To the reader: each result here is what a machine-learned model estimates the named functional would give, not a calculation or measurement. Some random noise has been added.

Note on the Crᵢ–Naᵢ complex in monoclinic gallium sesquioxide: pairing energy (neutral defects, > 0 is attractive) with ML-predicted hybrid DFT (HSE06) is 0.88 eV.
Checked the ML-predicted r2SCAN+rVV10 relaxed separation work for Ni (111)/AlF3 (11-20) with a sheet density of 1.3e15 sulfur atoms per cm² between film and substrate (remark: this method failed a lab check: a work of adhesion's change between two substrates) and got 0.1 J/m².
Checked the ML-predicted hybrid DFT (HSE06) binding energy E_b for neutral pair from neutral constituents (positive if bound) for a Bi–Nb defect pair (Bi_Si–Nb_i) in zinc-blende Si0.5Ge0.5 (ordered alloy) and got -0.3 eV.
Question: For aluminum occupying one Si site at the junction of Zr5Ge3 and Si (001) (remark: an idealized interface), what is the segregation energy in ML-predicted DFT (r2SCAN)? Answer: -2.58 eV.
Evaluating the interface segregation energy (lowest-energy interface site minus semiconductor bulk site) for amorphous Ta0.8B0.2O2.3 on Si3Ge (001) with bismuth at a site normally held by Si at the interface (remark: an idealized interface; a learned potential made the glass) with ML-predicted DFT (r2SCAN) gives -0.01 eV.
For the segregation energy (final minus initial energy as the dopant leaves the semiconductor interior for the best interface site) for aluminum substituting for Ge located at the Ge (111)/PdSi (MnP type) boundary (remark: an idealized interface), the ML-predicted DFT (r2SCAN) value is -0.70 eV.
Method: ML-predicted hybrid DFT (HSE06); property: neutral-pair binding energy; structure: the nearest-neighbour configuration of rhenium substituting for Mo and the Mo vacancy in monolayer MoS2; value: 0.7 eV.
Estimated interfacial dopant segregation energy for the S_Si substitutional defect at the interface between ZrGe and SiGe (001) (remark: an idealized interface) (ML-predicted DFT (r2SCAN)): -2.58 eV.
For Ti-ended Ti2AlN (0001) coated with Ir (111), with boron at an areal density of 3.7 nm^-2 at the boundary (remark: this method has passed no lab check, and failed one on pairs that react), the interfacial work of separation expected from ML-predicted r2SCAN+rVV10 is 6.13 J/m².
For a system consisting of Fe on Ge's site next to interstitial Li in alpha-quartz GeO2 (P3121), the ML-predicted hybrid DFT (HSE06) binding energy (positive if they attract) (between neutral defects) is 4.02 eV.
[ML-predicted hybrid DFT (HSE06)] The complex binding energy for neutral defects (positive means attraction) for a F–Au defect pair (F_Si–Au_i) in silicon-I is 3.4 eV.
With the ML-predicted DFT (r2SCAN) functional, the bulk-to-interface transfer energy (dopant energy at the best interface site minus that in the semiconductor) for the magnesium-on-Ge substitution at the junction of Li and Ge (001) (remark: an idealized interface) works out to about -1.48 eV.
The predicted work of separation (relaxed, with the impurity staying on whichever surface gives the lower energy) for Mo (110) on NbB (010) with a sheet density of 7.2e14 nitrogen atoms per cm² where the two meet (remark: not checked against measurements), using ML-predicted DFT (r2SCAN), is 3.27 J/m².
Applied to interstitial Li next to interstitial Ti in monoclinic ZrO2 (P21/c), ML-predicted hybrid DFT (HSE06) gives the pair binding energy (positive if bound) for neutral pair from neutral constituents as about 0.4 eV.
Note on the aluminum-on-Si substitution in the interfacial region of Pd3B/Si (001) (remark: an idealized interface): dopant segregation energy (positive if the dopant prefers the semiconductor interior to every interface site) with ML-predicted DFT (r2SCAN) is -1.8 eV.
ML-predicted hybrid DFT (HSE06) binding energy (positive if they attract) (between neutral defects) for the complex formed by an arsenic-for-gallium substitution and a molybdenum-for-gallium substitution in beta-gallium(III) oxide (C2/m, #12): 0.2 eV.
When one zinc atom in place of a host Ge atom at the interface that Ge (110) forms with Os (hcp) (remark: an idealized interface) is treated with ML-predicted DFT (r2SCAN), the interfacial segregation energy (energy at the preferred interface site, taking the semiconductor interior as zero) is -1.2 eV.
